Output of a DFT surrogate for materials that may not exist

* In₃MoC₃ (Cmcm): ML-DFT-r2SCAN enthalpy of formation 0.23 eV atom⁻¹
* a-Se₀.₃₈Te₀.₃₂Ge₀.₃: ML-r2SCAN+rVV10 (remark: a learned potential made the glass) Young's modulus 18.2 GPa
* Ti₂Ni₄Ga₃(201̄) surface (C2/m): ML-DFT-r2SCAN work function φ 4.47 eV
* Ba₂Sr₁₃Ta₇B₁₄ (P4̄2₁m), boron vacancy migration, path: the easiest: ML-r2SCAN on a learned potential's paths activation energy for migration 2.01 eV
* Si (111) [Fd3̄m] contacted by TaRu (110) [P4/mmm]: ML-r2SCAN+rVV10 with HSE06 band edges (remark: this method failed a lab check) electron Schottky barrier 0.51 eV
* gadolinium scandate (GdScO₃) (P6₃/mmc): ML-DFT-r2SCAN hole effective mass m_h* 1.70 m0
* amorphous SiO2/HfO2 with an oxide layer of 75% P and 25% Pa: ML-DFT-r2SCAN (remark: a learned potential made the glass; this method failed a lab check; the HfO2 is largely crystalline) threshold voltage shift -0.555 V
* I-42m Cu2WS4(001) on Fm-3m HgPo(110): ML-r2SCAN+rVV10 (remark: this method failed a lab check) work of interfacial separation 0.28 J m⁻²
* WSi₂ (110)/ML MoSe₂: ML-r2SCAN+rVV10 work per unit area to rigidly separate the interface 0.84 J m⁻²
* Lu₂NiO₅ (P2₁2₁2₁): ML-DFT-HSE06 high-frequency relative permittivity 5.79
* Cr(110) on Ta-ended Ta2B(001) (CuAl2 structure): ML-r2SCAN+rVV10 (remark: this method failed a lab check) work of separation (WoS) 4.64 J m⁻²
* ZnN2H4S (P21): ML-DFT-HSE06 high-frequency relative permittivity 3.25
* KTbS₂ (101̄4) [R3̄m]/In₂S₃ (001) [I4₁/amd]: ML-r2SCAN+rVV10 with HSE06 band edges (remark: 4f levels left out) valence-band edge of the film above that of the substrate 0.11 eV
* NiAl (110)/CaF₂ (111) interface: ML-r2SCAN+rVV10 with HSE06 band edges electron Schottky barrier 3.37 eV
* Mn2SbAs (P-6m2): ML-DFT-r2SCAN free-carrier plasma frequency 4.65 eV
* Cr (100)/ML phosphorene: ML-r2SCAN+rVV10 with HSE06 band edges (remark: this method failed a lab check) electron Schottky barrier 0.89 eV